Estimates for ideal, clean interfaces

crystal; functional; remark; separation work [J m⁻²]
β-YSF (0001) covered by fcc Al (111); ML-estimated r2SCAN+rVV10; this method failed a lab check: work of separation; 0.64
monoclinic Hf2Te (001) covered by hexagonal Co (10-10); ML-estimated r2SCAN+rVV10; -; 2.09